Compound	Theory	Work function of the film minus that of the substrate [eV]
cubic HfB12(100) on a cubic Ni(111) substrate	ML-r²SCAN+rVV10	-0.36
cubic HfC(100) on a Nb2C(101) [Pbcn] substrate	ML-r²SCAN+rVV10	0.52
cubic TbHg(110) on a cubic Au(100) substrate, lattice match 3	ML-r²SCAN+rVV10	-1.46
cubic Ir(110) on an orthorhombic NiB(010) substrate	ML-r²SCAN+rVV10	-0.09
cubic LaMg(111) on a hexagonal Zr5Si3(0001) substrate	ML-r²SCAN+rVV10	-0.82
cubic Ti3AlC(100) on a hexagonal WC(10-10) substrate	ML-r²SCAN+rVV10	-1.16
P-6m2 ZrTe(10-10) on Im-3m W(110), fit 2	ML-r²SCAN+rVV10	-0.41
P63/mmc La(0001) on P-6m2 LiPd(10-10), fit 2	ML-r²SCAN+rVV10	-1.28
cubic ScAs(100) on a tetragonal Ta5Si3(110) substrate	ML-r²SCAN+rVV10	0.22
hexagonal Nb4AlC3(0001) on a rhombohedral Ni3Se2(01-12) substrate	ML-r²SCAN+rVV10	-0.16
cubic SrHg(100) on a tetragonal TiH2(101) substrate	ML-r²SCAN+rVV10	-0.65
cubic Ca(100) on a hexagonal VP(10-10) substrate	ML-r²SCAN+rVV10	-2.01
I41/amd Sn(100) on I-4 Ni3P(110)	ML-r²SCAN+rVV10	-0.76
Pm-3m TbMg(100) on Fm-3m Co2FeAl(110)	ML-r²SCAN+rVV10	-1.86
P6/mmm CoSn(10-10) on Pnma NiSi(001)	ML-r²SCAN+rVV10	-0.22
tetragonal Sn(101) on a hexagonal Nb4AlC3(0001) substrate	ML-r²SCAN+rVV10	-0.39